- a-Ta0.7Lu0.3O2.2 on a GaN substrate: ML-r²SCAN with hybrid band edges (remark: a learned potential made the glass; this method failed a lab check) electron barrier 1.50 eV
- Cr(110) on CoO-ended PtCoO2(01−11) (delafossite structure): ML-r²SCAN+rVV10 (remark: this method failed a lab check) work of separation 3.75 J/m²
- In2CN (#6): ML-r2SCAN shear modulus 33.1 GPa
- MgGa2SnP4 (I-4): ML-HSE06 estimated band gap 2.05 eV
- LuPdO3Br (#12): ML-HSE06 energy of formation -1.73 eV per atom
- GaSbTeSe glass (atomic ratio Ga:Sb:Te:Se = 9:8:46:37): ML-r²SCAN with HSE06's shift (remark: a learned potential made the glass; this method failed a lab check) estimated Tauc gap 0.72 eV
- Sb2O(SeO4)2 (#92): ML-r²SCAN+rVV10 bulk modulus 41.1 GPa
- β-Al0.75In0.25GaO3–β-Al0.5In0.5GaO3 heterointerface, coherently strained to (001)-oriented β-Ga2O3: an ML model of a dielectric-dependent hybrid with spin–orbit coupling (remark: this method failed a lab check) electron barrier from the first layer into the second -0.47 eV
- HfPt2Be(1 1 1) surface (#225): ML-r2SCAN work function 4.63 eV
- CuMnTeO6 (#7): ML-PBEsol+U electronic permittivity 10.3
- SrCoTe2O8(0 1 0) surface (#65), from the bulk band edges: ML-r²SCAN+U ionization potential 5.92 eV
- ordered Co3Sn0.5Si0.5 (#123): ML-r2SCAN plasma frequency 5.50 eV